Estimates, from a fitted model

# ML-estimated band gap [eV]; ML-estimated highest zone-centre phonon frequency [cm-1]; ML-estimated shear modulus G [GPa]
F₂Hg₃O₂: 2.69 520 16
BrErSe: 3.06 210 16
Ga0.85B0.15N [P63mc]: 3.68 910 120
Na₀.₈K₀.₂SbS₂: 1.82 330 12
Li3GaTe3: 2.06 350 12
KSr2V3O10: 2.94 970 25
BN₅Sr₂Ti₂: 1.84 1400 62
As₄Ca₃Dy₂S₁₆: 2.29 440 18
Rb₂Se₀.₀₄Sn₀.₉₆GeBr₆: 2.01 190 6.7
N₂NiS₂Ti₂: 0.59 670 60
Ba0.25Cd0.75F2: 6.70 400 28
Al₆F₁₃K₇O₁₀Zr₂: 6.85 770 53
Na0.96Li0.04B3P2Se10: 2.50 800 11
KSe₂Y: 3.27 200 25
CdGeSe₂: 1.29 220 19
LuLi₀.₉₄Na₀.₀₆O₂: 6.19 640 63
BiO₃Sm₃Te₃: 0.81 430 29
Br₇Dy₂K: 4.87 200 7.5
Fe₃GaO₅: 1.06 650 56
Al₃P₂Sb: 1.85 430 42
TlSb0.98Te0.02OS: 1.86 590 12
KF₀.₉₈Cl₀.₀₂: 10.24 210 16
Zn1.9Fe0.1BiPO6: 3.00 1100 38
Cl₁₆I₃K₅Pd: 1.72 330 5.9